ML-DFT (r2SCAN) predicts that a crystalline WZrC2 gate on a-HfO2 (remark: a learned potential made the glass; this method failed a lab check) has a Φ_m,eff of 4.0 eV.
ML-DFT (r2SCAN) gives a crystalline Ta3LaN4 gate on a-HfO2, with 4.5 O/nm² at the interface (remark: a learned potential made the glass; this method failed a lab check) a Φ_m,eff of 4.1 eV.
ML-DFT (r2SCAN) gives a Ca3Hf gate on a-SiO2 (remark: a learned potential made the glass; this method failed a lab check) a Φ_m,eff of 3.0 eV.
ML-DFT (r2SCAN) predicts that Ca3Y on amorphous SiO2 (remark: a learned potential made the glass; this method failed a lab check) has a Φ_m,eff of 3.0 eV.
ML-DFT (r2SCAN) gives a crystalline Ti3WC4 gate on a-ZrO2 (remark: a learned potential made the glass; this method failed a lab check) a Φ_m,eff of 4.1 eV.
ML-DFT (r2SCAN) predicts that a CaHf gate on a-SiO2 (remark: a learned potential made the glass; this method failed a lab check) has a Φ_m,eff of 3.0 eV.
ML-DFT (r2SCAN) predicts that a Tc3Au gate on a-HfO2 (remark: a learned potential made the glass; this method failed a lab check) has a Φ_m,eff of 4.3 eV.
ML-DFT (r2SCAN) gives crystalline Pd3Mo on amorphous HfSiO4 (remark: a learned potential made the glass; this method failed a lab check) a Φ_m,eff of 4.9 eV.
ML-DFT (r2SCAN) gives a Pb3Ag gate on a-Al2O3 (remark: a learned potential made the glass; this method failed a lab check) a Φ_m,eff of 4.0 eV.
ML-DFT (r2SCAN) predicts that a NiV gate on a-SiO2 (remark: a learned potential made the glass; this method failed a lab check) has a Φ_m,eff of 4.2 eV.
ML-DFT (r2SCAN) gives a crystalline Hf3Sc gate on a-HfO2 (remark: a learned potential made the glass; this method failed a lab check) a Φ_m,eff of 3.5 eV.
ML-DFT (r2SCAN) predicts that SrZn on amorphous SiO2 (remark: a learned potential made the glass; this method failed a lab check) has a Φ_m,eff of 2.9 eV.
ML-DFT (r2SCAN) predicts that a crystalline Ti gate on a-SiO2 (remark: a learned potential made the glass; this method failed a lab check) has a Φ_m,eff of 3.7 eV.
ML-DFT (r2SCAN) gives a Sn3Sc gate on a-Al2O3 (remark: a learned potential made the glass; this method failed a lab check) a Φ_m,eff of 3.9 eV.
ML-DFT (r2SCAN) gives a largely disordered BeIr gate on a-ZrO2 (remark: a learned potential made the glass; this method failed a lab check) a Φ_m,eff of 4.3 eV.
ML-DFT (r2SCAN) predicts that a Ta3Al gate on a-Al2O3 (remark: a learned potential made the glass; this method failed a lab check) has a Φ_m,eff of 3.8 eV.